Predictions of a model fitted to DFT for possibly hypothetical materials:

| crystal | space group | functional | E_g (r2SCAN, no SOC) [eV] |
|---|---|---|---|
| BaGeMgTe3 | Cmcm | ML-DFT (r2SCAN) | 1.20 |
| monoclinic Mg3La2UN6 | No. 12 | ML-DFT (r2SCAN) | 1.46 |
| rhombohedral Li4Ca6Zn2Ge3O16 | No. 148 | ML-DFT (r2SCAN) | 4.06 |
| monoclinic Ge16H15BrSb2Pd | No. 15 | ML-DFT (r2SCAN) | 1.10 |
| AgInBr2 | C2/m | ML-DFT (r2SCAN) | 1.83 |
| hexagonal LuMg3P3 | No. 194 | ML-DFT (r2SCAN) | 1.08 |
| monoclinic AgPO3 (silver metaphosphate) | No. 12 | ML-DFT (r2SCAN) | 2.23 |
| cubic Hg3SbTe4I2 | No. 197 | ML-DFT (r2SCAN) | 0.71 |